Estimated by a model fitted to DFT

Compound	Theory	Remark	Work of separation [J/m^2]
Cmcm TiSi2(010) on Fm-3m PbTe(100)	estimated r2SCAN+rVV10	this method failed a lab check: work of separation	1.3